Surrogate-model predictions for real and hypothetical materials

TbNi2C2 [C2/c], (110) surface / ML-DFT (r2SCAN) / electron work function: 2.71 eV